Machine-learning estimates, not calculations

We ran ML-predicted r2SCAN+rVV10 on NiS(112̄0) (R3m) deposited on La(111) (Fm3̄m) and found that its interface separation energy is 3.4 J/m^2.
We ran ML-predicted r2SCAN+rVV10 on YMg(100) (Pm3̄m) deposited on TiB(001) (Pnma) and found that its interface separation energy is 3.1 J/m^2.
We ran ML-predicted r2SCAN+rVV10 on Ti(0001) (P6₃/mmc) deposited on MgB₄(100) (Pnma) (remark: this method failed a lab check: work of separation) and found that its interface separation energy is 3.5 J/m^2.
We ran ML-predicted r2SCAN+rVV10 on Bi₂Te₂S(0001) (R3̄m) deposited on PrCuS₂(001) (P2₁/c) and found that its interface separation energy is 0.3 J/m^2.